These calculated values have been blurred a little, so none is exact

corundum Al₂O₃, Cl hopping between interstitial positions, charge state -1 by approximate HSE (remark: In r2SCAN a form with the displaced host atom further from the guest, or the host further rearranged, lies up to 0.2 eV below the lowest compact form; The r2SCAN search in 270 sites also met a path whose top is at only about 0.8 eV) → energy barrier for three-dimensional migration 1.19 eV
α-quartz SiO₂, Zn hopping between interstitial positions, charge state +2 by approximate r²SCAN → migration barrier E_m in the [0 0 1] direction 0.82 eV